compound; symmetry; system; theory; result
InIr3 intermetallic; P6_3/mmc; (0001) face; ML-r2SCAN; CO adsorption energy (r2SCAN) -2.26 eV
Co2AlAs2 (cobalt aluminum arsenide); P-3m1; (0001) face; ML-RPBE; *OH adsorption energy ΔE from RPBE 0.64 eV
In2SnO (indium tin oxide); I-42d; (110) face; an ML model of the study of adsorption in HSE06+D4 (starting from r²SCAN's structures); HSE06-D4 adsorption energy of OH -0.09 eV
Fe13P3 (iron phosphide); P3; (01-13) face; an ML model of the study of adsorption in HSE06 (starting from r²SCAN's structures); ΔE_ads(NH3) at the HSE06 level -1.01 eV
Ta3Ir3WSc6S8(0001) surface; P-3; -; ML-RPBE; Ead of C using RPBE 2.75 eV
AuBi3O6 (gold bismuth oxide); P-1; (110) face; ML-RPBE; Ead of C using RPBE 4.20 eV
V3AlN4; Pm-3m; (100) surface; an ML model of the study of adsorption in HSE06+D4 (starting from r²SCAN's structures); sulfur adsorption energy E_ads at the HSE06-D4 level -1.14 eV
ScSr3 intermetallic; Pm-3m; (111) face; ML-RPBE; Ead of O using RPBE -2.99 eV
Ba3Rh intermetallic; C2/m; (31-1) face; ML-RPBE; Ead of O using RPBE -1.77 eV
NbIrB; Cmcm; (010) surface; an ML model of the study of adsorption in HSE06+D4 (starting from r²SCAN's structures); hydrogen adsorption energy E_ads at the HSE06-D4 level -0.94 eV
MgInO2 (magnesium indium oxide); P6_3/mmc; (10-10) face; an ML model of the study of adsorption in HSE06+D4 (starting from r²SCAN's structures); HSE06-D4 adsorption energy of CO -0.42 eV
MgTi4C2N3(010) surface; Immm; -; an ML model of the study of adsorption in HSE06+D4 (starting from r²SCAN's structures); HSE06-D4 adsorption energy of CO -1.22 eV
Ca3Ge (calcium germanide); P6_3/mmc; (10-10) face; ML-r2SCAN; hydrogen adsorption energy calculated with the r²SCAN functional -0.85 eV
CuMn2Ge2; I4/mmm; (001) surface; ML-RPBE; Ead of O using RPBE 0.21 eV
AlCu9Ga4; I4/mcm; (001) surface; ML-RPBE; Ead of H using RPBE 0.03 eV
Nb7C2 (niobium carbide); P-1; (-212) face; ML-RPBE; Ead of O using RPBE -2.74 eV
MgPd6Tl intermetallic; Cmmm; (110) face; ML-r2SCAN; oxygen adsorption energy calculated with the r²SCAN functional 1.09 eV
EuSeO4(131) surface; Cmcm; -; ML-r2SCAN; H2O adsorption energy (r2SCAN) -0.91 eV
LiRaSb (lithium radium antimonide); P6_3/mmc; (10-10) face; ML-RPBE; Ead of C using RPBE 4.30 eV
La3Mn4P4 (lanthanum manganese phosphide); Immm; (011) face; ML-RPBE; Ead of O using RPBE -1.74 eV
CaNd2Se4 (calcium neodymium selenide); Pnma; (001) face; ML-RPBE; Ead of H using RPBE 1.11 eV
CuGaS2 (copper gallium sulfide); I-42d; (110) face; ML-RPBE; *COOH adsorption energy ΔE from RPBE 0.17 eV
ZrCoIrSn intermetallic; F-43m; (110) face; ML-r2SCAN; hydrogen adsorption energy calculated with the r²SCAN functional -0.86 eV
Ba2AgAs (barium silver arsenide); R-3m; (01-15) face; an ML model of the study of adsorption in HSE06+D4 (starting from r²SCAN+rVV10's structures); sulfur adsorption energy E_ads at the HSE06-D4 level -2.05 eV
Sr4Pt3Au; Pmm2; (001) surface; ML-RPBE; Ead of O using RPBE 0.02 eV
TeZn3Al2(110) surface; Cmmm; -; ML-r2SCAN; HCOO adsorption energy (r2SCAN) -1.92 eV
Rb3Y2InO6 (rubidium yttrium indium oxide); C2/m; (010) face; ML-r2SCAN; CO adsorption energy (r2SCAN) -1.00 eV
AlPdGe (aluminum palladium germanide); P-62m; (0001) face; ML-RPBE; *OH adsorption energy ΔE from RPBE -0.89 eV
Ga2GeTe(110) surface; I-42d; -; an ML model of the study of adsorption in HSE06+D4 (starting from r²SCAN+rVV10's structures); oxygen adsorption energy E_ads at the HSE06-D4 level 0.37 eV
Sr2Ga3Si2; C2/m; (010) surface; ML-r2SCAN; oxygen adsorption energy calculated with the r²SCAN functional -1.76 eV
PdAu3Ga8 intermetallic; Pm-3m; (111) face; an ML model of the study of adsorption in HSE06+D4 (starting from r²SCAN's structures); hydrogen adsorption energy E_ads at the HSE06-D4 level 0.00 eV
Po7Zn3; C2/m; (11-2) surface; an ML model of the study of adsorption in HSE06+D4 (starting from r²SCAN's structures); HSE06-D4 adsorption energy of OH 0.56 eV